Estimates, from a fitted model

For each compound: ML-estimated band gap [eV]; ML-estimated Hill shear modulus [gigapascals]; ML-estimated volume per atom [Å³]
Be2Zn6Cu3Te8Se3 1.8 28 24
K3Ca3AlSb4 1.2 14 34
Zn0.89Mn0.11S [F-43m, #216] 3.5 30 19.9
K3ScS3O12 6.1 20 14.8
InFeSe2O 1.0 23 19.9
K2S2Cu 1.7 13 26
NiOSZn 1.7 37 14.1
Y6IrO12 1.5 68 13.3
Na3Sr3AlAs4 1.5 23 27
Ca0.37Fe0.63O 1.7 55 11.8
CdInSnP3 1.2 31 25
MgAg2SnS4 2.2 16 24
Al3PSe3 2.8 26 23
DyHS 2.5 69 15.3
ordered NiSe0.25S0.75 0.12 47 14.4
KP15 1.6 15 22
SrAgScSe3 1.8 28 24
NdBiSe2O 0.73 29 24
Rb3P0.9Bi1.1Cl9 2.8 7.3 30
Hg0.98In0.02S 1.8 13 24
Ba10Nb6GeO27 4.3 42 16.3
Li1.5As0.1Se1.5 1.8 14 21
Rb2S4Sr3 3.8 17 31
Ti0.95Ge0.05CrS3 0.30 43 17.3
Cu3Sn4H6Se2S12 1.5 14 19.9
PrPS 1.2 46 22
RbZr2Sb3O12 3.8 44 15.8
CsSm0.2Pr0.8S2 3.3 24 31
Rb2MgSi3O8 [P4_332, #212] 7.1 35 15.0
HfS0.2Se1.8 [P-3m1, #164] 1.2 25 25
RuSi0.58Ge0.42 0.22 90 13.3
Rb0.85K0.15Cl 8.1 7.9 35